At the ML-DFT (r2SCAN) level, Ga₃Zn₄AgBa₂ [P4̄m2, No. 115] shows a shear modulus of 23 GPa.

According to ML-r2SCAN+U+rVV10 and HSE06, CsVI3 [P63/mmc] has an electronic dielectric constant of 3.7.